Machine-learned estimates follow: all values approximate what the named method would give, and none is a calculation or measurement. Some random noise has been added.

For Nb(110) on Si-ended X1 oxyorthosilicate-type La2SiO5(010) with N at 0.75 monolayer coverage between them (remark: not checked against measurements), ML-r2SCAN gives the relaxed interfacial work of separation as 0.71 J/m2.
Question: For the nearest-neighbour pair of the Al_Si substitutional defect and a single Zn interstitial in orthorhombic Si2N2O, what is the neutral-pair binding energy in ML-HSE06? Answer: 5.98 eV.
If ML-r2SCAN is used for the Nb interstitial at the junction of Pd2Si and Ge(111) (remark: an idealized interface), the resulting bulk-to-interface segregation energy is -3.08 eV.
Question: For SiGe with Fe at a site normally held by Ge sitting right next to a single Sc atom replacing Ge, what is the defect binding energy (pair and separate parts all uncharged, positive means bound) in ML-HSE06? Answer: 0.68 eV.
[ML-r2SCAN] The relaxed work of adhesion for a film of Au(001) on Ru-ended caesium chloride-type RuSi(111) with S at an areal density of 4.3 nm^-2 at the interface (remark: not checked against measurements) is 0.8 J/m2.
Going by ML-r2SCAN, the interfacial work of separation for TiAl(101) bonded to anti-CdI2-type Ta2C(01-12) with 8.8e14 S atoms per square centimetre in between (remark: not checked against measurements) should be 1.82 J/m2.
The table lists the ML-HSE06 neutral-state binding energy for Cl substituting for Ge and Ni at a site normally held by Ge side by side in Ge as 1.1 eV.
If you need the pair binding strength (energy by which the neutral pair lies below its separate neutral constituents) for Al substituting for Ca and a single Br atom replacing F side by side in CaF2, ML-HSE06 gives 1.07 eV.
Going by ML-HSE06, the pair binding energy (energy of the isolated neutral defects minus that of the neutral pair) for a vacancy on the Ga sublattice immediately neighbouring Mn on the Ga sublattice in GaN should be 1.7 eV.
In the ML-HSE06 description of Be at a site normally held by B and the Br-on-As substitution in adjacent positions in the BAs lattice, the binding energy (separated minus paired, all defects neutral) is 3.29 eV.
